ML-hybrid DFT (HSE06) gives monoclinic PdTcO₄Br (C2/m) a predicted band gap of 1.91 eV.